Estimated by a model fitted to DFT

{"compound": "cubic ScPd3(100)/cubic lanthanum tristannide (110) stack", "method": "ML-estimated r2SCAN+rVV10", "ideal work of separation (W_sep) [J/m²]": 2.65}